Within ML-DFT (LDA), Mn6Ga3C2N in C2/m is found to have a shear elastic modulus of 108 GPa. Within ML-DFT (r2SCAN), a (0001)-oriented Mn2AlC surface in R3m is found to have an electron work function of 4.62 eV. Within ML-r²SCAN+rVV10, ScAs3Se6 in I4/mmm (remark: without LO-TO splitting) is found to have a highest phonon wavenumber at q = 0 (without LO–TO splitting) of 274 cm^-1. Within ML-HSE06 with spin–orbit coupling, the In0.3125Ga0.6875As0.5625Sb0.4375–Al0.75Ga0.25As0.6875P0.3125 heterointerface, pseudomorphic on InP(001) (remark: this method failed a lab check) is found to have a conduction-band edge of Al0.75Ga0.25As0.6875P0.3125 above that of In0.3125Ga0.6875As0.5625Sb0.4375 of 0.24 eV. Ti3N glass was studied in ML-DFT (r2SCAN) (remark: a learned potential made the glass; the modulus is about 15% above a fully relaxed glass's), where its E-modulus equals 160 GPa. Within ML-DFT (r2SCAN), a (110)-oriented BaSr4Cu2N4 surface in P4/ncc (from the bulk band edges) is found to have an IP of 2.15 eV. Within ML-DFT (r2SCAN), Zr2RhGa3 in Cm is found to have an estimated electronic band gap of 0.00 eV. Rb6Na2Zn4Sb2C4O21 in P1 was studied in ML-DFT (r2SCAN), where its hole effective mass mh* equals 19.7 m0. C13H9NO6 in P3_221 was studied in ML-r²SCAN+rVV10, where its formation energy equals -0.27 eV/atom. Within an ML model of a dielectric-dependent hybrid with spin–orbit coupling, β-LuScO3/β-In0.25Ga1.75O3 on β-Ga2O3(−201) (remark: this method failed a lab check) is found to have a conduction-band edge of β-In0.25Ga1.75O3 above that of β-LuScO3 of -2.14 eV. Within ML-DFT (r2SCAN), the MoB/In2AsP (001) metal-semiconductor junction is found to have an interfacial energy γ of 1.61 J/m2. Within ML-DFT (r2SCAN), LiSr2CuP2 in Pna2_1 is found to have a hole effective mass mh* of 0.44 m0. Within ML-DFT (r2SCAN), Se-Ge-In glass (26 at.% Ge and 8 at.% In, balance Se) (remark: a learned potential made the glass) is found to have a static relative permittivity of 10.0. ordered Li2HfSe0.75S2.25 in P-4m2 was studied in ML-r²SCAN+rVV10 (remark: without LO-TO splitting), where its highest phonon wavenumber at q = 0 (without LO–TO splitting) equals 451 cm^-1. MnV4O5 in R-3m was studied in ML-r²SCAN+U, where its shear elastic modulus equals 94 GPa. Within ML-DFT (r2SCAN), a (100)-oriented Dy2SnS4 surface in I-42d is found to have a surface energy of 0.49 J/m2.